ML-DFT (r2SCAN) predicts that the largely disordered SrZr/Al2O3 interface, with 4.5 interfacial O atoms per nm² (remark: a learned potential made the glass; this method failed a lab check) has a WF_eff of 3.1 eV.